Crystal & Symmetry & System & Theory & Remark & Result \\
\hline
SrCa7Ti4Se16 & P1 & - & ML-r²SCAN & - & average LTC at room temperature excluding isotope scattering, from r2SCAN Boltzmann transport calculations 0.80 W/m-K \\
Zn$_2$Mn(PO$_4$)$_2$ & P$\bar{1}$, #2 & - & ML-PBE0 & - & estimated band gap 5.16 eV \\
YTaO$_4$ & P2$_1$/c, #14 & - & ML-r2SCAN, quasi-harmonic to first order & - & mean linear thermal expansion coefficient at room temperature from r2SCAN 5.2 ppm/K \\
Dy$_2$Si$_2$O$_7$ & P4$_3$2$_1$2, #96 & neutral Si-site vacancy (VSi), Si-rich & ML-r²SCAN & - & formation enthalpy 13.28 eV \\
AcLaNi$_2$O$_5$ & Pc, #7 & - & ML-r²SCAN & - & effective mass (holes) 1.38 m_e \\
ScV$_6$GaMo$_5$IrPd$_2$ & Pm, #6 & - & ML-r²SCAN & - & Drude plasma energy ħΩ_p 2.71 eV \\
I-42d ZnGeAs2(101) on P-1 In4Sn3O12(001) & - & - & ML-r2SCAN+rVV10 & this method failed a lab check & work of separation (WoS) 1.06 J m-2 \\
Si7Se12Te2 & I-4 & - & ML-HSE & - & estimated band gap 2.88 eV \\